- Y4Sn2AsS in P2/m: ML-r2SCAN+rVV10 Poisson ratio 0.278
- Bi3In2Sn2 in C2/m: ML-DFT (r2SCAN) Poisson ratio 0.385
- Sc7CdAg21Pd2 in P-62m: ML-DFT (r2SCAN) Poisson ratio 0.355
- ScZrS in P4/nmm: ML-DFT (r2SCAN) Poisson ratio 0.282
- Ti3Hf2Ag in P4/mmm: ML-DFT (r2SCAN) Poisson ratio 0.305
- BiMnF6 in P42/m: ML-r2SCAN+U Poisson ratio 0.269
- LaScIn8Pd5Rh5 in P4/mmm: ML-DFT (r2SCAN) Poisson ratio 0.377
- Ag5SnSi2 in I41md: ML-DFT (r2SCAN) Poisson ratio 0.388